These calculated values have been blurred a little, so none is exact

Q: What does approximate DFT-HSE06 give for Nb on Hf's site next to interstitial N in monoclinic HfO2 in P21/c (remark: Nb_Hf–N_i can rearrange into a lower defect; N_i can rearrange into a lower defect)?
A: The Eb (neutral defects, positive means attraction) is 1.84 eV.

Task: estimate the approximate DFT-HSE06 result for the boron–germanium complex (B_C–Ge_Si) in 4H-silicon carbide.
Answer: Eb (B_C^{0} + Ge_Si^{0} -> (B_C-Ge_Si)^{0}, positive means attraction) 0.05 eV

Task: estimate the approximate DFT-HSE06 result for the magnesium–hydrogen complex (Mg_C–H_i) in C (carbon) in Fd-3m.
Answer: charge-state transition level (0/-1) under the CBM 3.72 eV

Q: What does approximate DFT-HSE06 give for the chlorine–vacancy complex (Cl_S–V_Mo) in 2H-molybdenum disulfide in P63/mmc?
A: The Eb (neutral defects, positive means attraction) is 2.72 eV.

Task: estimate the approximate DFT-HSE06 result for the nitrogen–vacancy complex (N_O–V_O) in monoclinic zirconia (remark: the host may rearrange around N_O–v_O(+7); N_O–v_O(+7) may not be converged).
Answer: Eb (N_O^{+5} + V_O^{+2} -> (N_O-V_O)^{+7}, positive means attraction) -0.88 eV

Task: estimate the approximate DFT-HSE06 result for Al on Zn's site next to a vacancy of Zn in InGaZnO4 in P2/m (an ordered alloy) (remark: the host may rearrange around Al_Zn–v_Zn(+2); a lower state of Al_Zn–v_Zn(+2) may be missing; the host may rearrange around v_Zn(+1); a lower state of v_Zn(+1) may be missing).
Answer: Eb (Al_Zn^{+1} + V_Zn^{+1} -> (Al_Zn-V_Zn)^{+2}, positive means attraction) 0.31 eV

Q: What does approximate DFT-HSE06 give for the fluorine–zinc complex (F_O–Zn_Al) in sapphire (alumina)?
A: The Eb (Fermi energy at the valence band edge, positive means attraction) is -0.27 eV.

Task: estimate the approximate DFT-HSE06 result for the gallium–vacancy complex (Ga_In–V_O) in bixbyite indium oxide in Ia-3.
Answer: Eb (Fermi energy at mid-gap, positive means attraction) 0.56 eV

Task: estimate the approximate DFT-HSE06 result for C on As's site next to In on Ga's site in zinc-blende GaAs in F-43m.
Answer: Eb (C_As^{-1} + In_Ga^{0} -> (C_As-In_Ga)^{-1}, positive means attraction) 0.3 eV

Q: What does approximate DFT-HSE06 give for the tin–vacancy complex (Sn_Ga–V_N) in wurtzite gallium nitride?
A: The charge-state transition level (+1/0) referenced to the VBM is 3.12 eV.

Task: estimate the approximate DFT-HSE06 result for the platinum–lithium complex (Pt_Si–Li_i) in c-silicon.
Answer: charge-state transition level (0/-1) referenced to the VBM 0.82 eV

Q: What does approximate DFT-HSE06 give for the beryllium–vacancy complex (Be_Ga–V_Sb) in zincblende gallium antimonide (remark: the host may rearrange around Be_Ga–v_Sb(-2); v_Sb(-1) can rearrange into a lower defect; v_Sb can rearrange into a lower defect)?
A: The Eb (Be_Ga^{-1} + V_Sb^{-1} -> (Be_Ga-V_Sb)^{-2}, positive means attraction) is 0.08 eV.

Task: estimate the approximate DFT-HSE06 result for the tungsten–yttrium complex (W_Hf–Y_Zr) in HfZrO4 (HZO) in Pc (an ordered alloy) (remark: some electrons of W_Hf–Y_Zr(-7) may be the host's own; W_Hf–Y_Zr(-7) may not be converged; some electrons of W_Hf(-6) may be the host's own; W_Hf(-6) may not be converged; the host may rearrange around W_Hf(-6)).
Answer: Eb (Fermi energy at the conduction band edge, positive means attraction) -0.32 eV

Q: What does approximate DFT-r2SCAN give for migration of the antimony interstitial in Ga2O3 (gallium oxide) in C2/m (β-phase, +3 charge state)?
A: The migration barrier along [0 1 0] is 1.07 eV.

Q: What does approximate DFT-r2SCAN give for Cl migration by the interstitial mechanism in TiO2 in I41/amd (anatase, charge +1)?
A: The migration barrier within the (0 0 1) plane is 1.21 eV.

Task: estimate the approximate DFT-HSE06 result for the aluminum–silicon complex (Al_Y–Si_Y) in bixbyite yttrium oxide.
Answer: Eb (Al_Y^{0} + Si_Y^{-1} -> (Al_Y-Si_Y)^{-1}, positive means attraction) 0.42 eV